| Formula | Space group | Functional | Remark | Result |
|---|---|---|---|---|
| HfV2WO6 | R3 | ML-r2SCAN+U and HSE06 | - | largest piezoelectric shear constant d 8.7 pC/N |
| SrZnB2O5 | P-1, triclinic | ML-r2SCAN meta-GGA | - | modulus of elasticity 82 GPa |
| AuSb2 on c-BN(001) | - | ML-r2SCAN with HSE06 band edges | this method failed a lab check | E_F − E_v at the interface 2.71 eV |
| AlGe7 | P-43m | ML-r2SCAN meta-GGA | - | reflectance at a wavelength of 633 nm 39.5 % |
| Li7Ca12CuB32Cl | R3m, rhombohedral | ML-r2SCAN meta-GGA | - | atomisation energy per atom 5.01 eV atom⁻¹ |
| Na2AcKBr6 | P2_1/c, monoclinic | ML-HSE06 hybrid DFT | - | predicted E_g^SOC 5.72 eV |
| BiTaS4 | I4_1/amd, tetragonal | ML-r2SCAN+rVV10 shifted to the HSE06 gap | - | refractive index perpendicular to the c axis at 589 nm 3.96 |
| NiPd5Te | P4mm, tetragonal | ML-r2SCAN meta-GGA | - | magnitude of the spin polarisation of the Fermi-level density of states 3.0 % |